- amorphous Ge0.39Te0.27Se0.08S0.26: an ML model of a learned potential mass density ρm 4.30 g/cm^3
- film of cubic KMgF3(110) on trigonal Cs2PtC2(10-10): ML-r2SCAN+rVV10 with HSE06 band edges valence band offset Ev(KMgF3) − Ev(Cs2PtC2) -7.25 eV
- lanthanum chromium oxide (LaCrO3) (R-3c), (10-11)-oriented surface, from the bulk band edges: ML-HSE06 E_vac − E_VBM 4.89 eV
- NiRhPt2 (P4/mmm): ML-r²SCAN bulk modulus 247 GPa
- (100) CaSe2 surface (P2_1/c): ML-r2SCAN+rVV10 E_vac − E_VBM 5.10 eV
- Sb5AsRu2PbO4 (P1), at 300 K: ML-r2SCAN+rVV10 isotopically pure κph 2.82 W/m·K
- AlAs/In0.8125Al0.1875P on GaAs(001): ML-HSE06+SOC (remark: this method failed a lab check) conduction band offset Ec(In0.8125Al0.1875P) − Ec(AlAs) -0.03 eV
- Zr2CuAgTe6Au2 (P-1): ML-r2SCAN+rVV10 hole effective mass 0.45 m_0